Source of all values: a machine-learned model estimating the named method's output, not calculations or measurements. Some random noise has been added.

The stepwise interstitial binding energy obtained with ML-predicted HSE06 for an interstitial nitrogen atom added to a vacancy decorated with three C on adjacent substitutional sites in germanium (remark: all defects neutral) is about 3.35 eV.
Result for titanium at an interstitial site trapped by a monovacancy with two Mg substituted in its first shell in elemental silicon (Si), ML-predicted HSE06 level, incremental binding energy (separate cluster and interstitial minus the combined complex, all neutral): 1.6 eV.
The value we adopt for the ML-predicted HSE06 pairing energy for neutral pair from neutral constituents (isolated defects minus complex) of a pair made of a ruthenium-on-silicon substitution and interstitial scandium in zinc blende Si₀.₅Ge₀.₅ (long-range-ordered alloy) is 1.9 eV.
The trapping energy (energy released when the neutral cluster binds one more neutral interstitial) that ML-predicted HSE06 assigns to the complex formed when sodium at an interstitial site joins a vacancy decorated with four Mg on adjacent substitutional sites in Si-I is about 1.66 eV.
[ML-predicted HSE06] The binding energy (neutral pair from neutral constituents, positive if bound) for a defect pair of an interstitial vanadium atom and an interstitial sodium atom in diamond-cubic Ge is 0.9 eV.
[ML-predicted HSE06] The stepwise interstitial binding energy for the defect in germanium (Ge) made by adding the Mo_i defect to a vacancy whose nearest neighbours include three As (remark: all defects neutral) is 2.14 eV.
The E_bind (neutral pair from neutral constituents, energy cost of separating the pair) obtained with ML-predicted HSE06 for the Hf_Ge–Sᵢ center in diamond-cubic germanium (Fd-3m, cubic) is about 1.8 eV.
